Formula	Functional	Remark	Work of separation per unit area [J/m2]
I4/mmm ZrH2(101) on Im-3m Nb(110), fit 2	ML-r²SCAN+rVV10	this method failed a lab check	3.17
tetragonal AlInAs₂ (100) [zincblende (110)]/c-BN (110) junction	ML-r²SCAN+rVV10	this method failed a lab check	0.39
Fm-3m NiSi2(111) on F-43m GaAs(111)B, fit 2	ML-r²SCAN+rVV10	this method failed a lab check	1.54
cubic AlAs (110)/tetragonal Ca₂SnO₄ (001) junction	ML-r²SCAN+rVV10	this method failed a lab check	1.05
monoclinic V₂O₅ (001)/orthorhombic Ca₂SnO₄ (010) junction	ML-r²SCAN+rVV10	this method failed a lab check	0.64
rhombohedral Fe₂O₃ (0001)/hexagonal Hf (0001) junction	ML-r²SCAN+rVV10	this method failed a lab check	4.46
cubic SrO (100)/hexagonal InN (112̄0) junction	ML-r²SCAN+rVV10	this method failed a lab check	1.03
R-3 MgPSe3(0001) on P21 HfZrO4(001) [ferroelectric hafnia (100)]	ML-r²SCAN+rVV10	this method failed a lab check	0.34
cubic Li₂Te (111)/trigonal ZrS₂ (0001) junction	ML-r²SCAN+rVV10	this method failed a lab check	0.31
hexagonal NiSb (101̄0)/monoclinic InGa₃N₄ (010) [wurtzite (11-20)] junction	ML-r²SCAN+rVV10	this method failed a lab check	1.10
cubic ZnSe (110)/cubic TiC (100) junction	ML-r²SCAN+rVV10	this method failed a lab check	0.66
P42/mnm IrO2(110) on Im-3m Ta(111)	ML-r²SCAN+rVV10	this method failed a lab check	5.63
CsCl-type HoHg (110)/rutile RuO₂ (101) junction	ML-r²SCAN+rVV10	this method failed a lab check	4.03
tetragonal PrOCl (001)/cubic NdB₆ (111) junction	ML-r²SCAN+rVV10	this method failed a lab check	0.50
P21/c LaVO4(001) on P63/mmc WSe2(0001)	ML-r²SCAN+rVV10	this method failed a lab check	0.31
4H-CdBr₂ (0001) [4H polytype]/tetragonal SnO₂ (110) junction	ML-r²SCAN+rVV10	this method failed a lab check	0.28
cubic YSe (100)/β-Zr₂N₂S (0001) junction	ML-r²SCAN+rVV10	this method failed a lab check	1.46
tetragonal BaTiO₃ (210)/hexagonal GaN (112̄0) junction	ML-r²SCAN+rVV10	this method failed a lab check	1.64
rhombohedral RbLaO₂ (101̄4)/fluorite-type PtIn₂ (111) junction	ML-r²SCAN+rVV10	this method failed a lab check	0.80
C40 TaGe₂ (101̄0)/antifluorite Mg₂Si (111) junction	ML-r²SCAN+rVV10	this method failed a lab check	1.63
cubic KBr (100)/orthorhombic InI (010) junction	ML-r²SCAN+rVV10	this method failed a lab check	0.24
P-4m2 InGaAs2(112) [zincblende (110)] on Fd-3m Si(111)	ML-r²SCAN+rVV10	this method failed a lab check	1.92
rhombohedral GeSb₂Te₄ (0001)/tetragonal Nb₃B₂ (100) junction	ML-r²SCAN+rVV10	this method failed a lab check	2.46
P-3m1 TiSe2(0001) on R-3m RbSmO2(10-14)	ML-r²SCAN+rVV10	this method failed a lab check	0.43
orthorhombic Rb₂Se₃ (010)/Heusler Co₂FeSi (100) junction	ML-r²SCAN+rVV10	this method failed a lab check	1.81
hexagonal Sm (0001)/tetragonal CaMoO₄ (101) junction	ML-r²SCAN+rVV10	this method failed a lab check	1.98
fcc Al (110)/tetragonal AgAlSe₂ (101) junction	ML-r²SCAN+rVV10	this method failed a lab check	0.98
rock-salt NaH (100)/monoclinic ZrS₃ (001) junction	ML-r²SCAN+rVV10	this method failed a lab check	0.23
trigonal CaMg₂As₂ (0001)/cubic KCl (110) junction	ML-r²SCAN+rVV10	this method failed a lab check	0.45
Fm-3m NiSi2(111) on P-1 CaGe2O5(10-1)	ML-r²SCAN+rVV10	this method failed a lab check	1.50
P63/mmc Zn(0001) on C2/m TaSb2(10-1)	ML-r²SCAN+rVV10	this method failed a lab check	0.83
Pm-3n Mo3Ge(100) on Fm-3m SnTe(100)	ML-r²SCAN+rVV10	this method failed a lab check	2.17